The (011) surface of K2EuF6 (space group Immm) was studied in ML-r2SCAN meta-GGA, where its surface energy σ equals 0.29 J/m².